Values estimated by a neural network for real and hypothetical materials (not first-principles results):

Formula; Space group; Case; Functional; Remark; Result
HfTe6; C2/m; -; ML-r²SCAN+D4; -; formation energy -0.38 eV per atom
Sn2TiSr3O9; No. 164; -; ML-r²SCAN; without LO-TO splitting; highest zone-center phonon frequency 830 cm⁻¹
amorphous SiMgLaON (18 at.% Si, 17.6 at.% Mg, 8.4 at.% La, 35.9 at.% O and 20.2 at.% N); -; -; ML-r²SCAN; a learned potential made the glass; estimated gap with tail states 2.97 eV
PbNa2; No. 63; -; ML-r²SCAN; -; shear modulus 10.5 GPa
ordered Ba0.5Ca1.5VO5H; No. 166; -; ML-r²SCAN; -; hole mass 4.7 m_e
Ga21O24N5; No. 149; -; ML-r²SCAN, quasi-harmonic to first order; -; mean linear thermal expansion at 300 K by r2SCAN 5.0 10⁻⁶/K
amorphous tin bismuth oxide (Bi/(Sn+Bi) = 0.39); -; -; ML-r²SCAN+rVV10; a learned potential made the glass; density 7.34 g/cm³
SrPt4As6; P-6m2; -; ML-r²SCAN; -; plasma frequency 2.75 eV
hexagonal Nb3Se4 (10-10) on a cubic LaAlO3 (100) substrate; -; -; ML-r²SCAN+rVV10; this method failed a lab check; work of separation 1.50 J/m²
Ir2Cu6In3Sr2Ba3; No. 139; -; ML-r²SCAN; -; bulk modulus 38.6 GPa
amorphous ZrO2 with a largely disordered NiPb overlayer; -; -; ML-r²SCAN; a learned potential made the glass; unrelaxed work of separation 0.34 J/m²
NbN (100)/single-layer MoTe2 contact; -; -; ML-r²SCAN+rVV10 with HSE06 band edges; this method failed a lab check; electron barrier 0.32 eV
Cd2AsI; No. 122; neutral I vacancy, I-rich chemical potentials; ML-r²SCAN; -; formation energy 2.46 eV
amorphous lanthanum hafnium silicon aluminum oxide (Hf/(La+Hf+Si+Al) = 0.29, Si/(La+Hf+Si+Al) = 0.17, Al/(La+Hf+Si+Al) = 0.13); -; -; ML-r²SCAN; a learned potential made the glass; static dielectric constant 17.3
TiAl (101)–NbC (001) (rock salt type) interface; -; -; ML-r²SCAN+rVV10; this method failed a lab check; work of separation 2.80 J/m²
Ni12WPt3; No. 123; -; ML-r²SCAN; -; formation energy -0.04 eV per atom
amorphous P-Sb-Ag-Te (22 at.% Sb, 19 at.% Ag and 6 at.% Te, balance P); -; -; ML-r²SCAN+rVV10; a learned potential made the glass; formation energy 0.13 eV/atom
β-Al1.5Ga0.5O3/β-Al1.25In0.25Ga0.5O3 heterostructure, (010) orientation, at the in-plane lattice constant of β-AlIn0.25Ga0.75O3; -; -; an ML model of a dielectric-dependent hybrid+SOC; this method failed a lab check; hole barrier from the first layer into the second 0.01 eV
AlPrSrBaSe5; No. 69; neutral Se vacancy, Se-rich chemical potentials; ML-r²SCAN; -; formation energy 3.02 eV
amorphous HfO2 with a Sb3Mo overlayer; -; -; ML-r²SCAN; "a learned potential made the glass; this method failed a lab check"; effective work function 4.63 eV
AgV3Sb; No. 147; -; ML-r²SCAN; -; shear modulus 42.8 GPa
MgCd2As2; I41/acd; temperature: 300; ML-r²SCAN; -; mean lattice thermal conductivity with one isotope of each element at 300 K by the Boltzmann equation in r2SCAN 0.77 W/(m K)
amorphous hafnium strontium titanium oxide (Sr/(Hf+Sr+Ti) = 0.26, Ti/(Hf+Sr+Ti) = 0.14); -; -; ML-r²SCAN with HSE06's shift; "a learned potential made the glass; this method failed a lab check"; estimated Tauc gap 4.60 eV
AgNbO3/SrZr0.75Sn0.25O3 on KNbO3(001); -; -; an ML model of a dielectric-dependent hybrid+SOC; this method failed a lab check; electron barrier from the first layer into the second 2.83 eV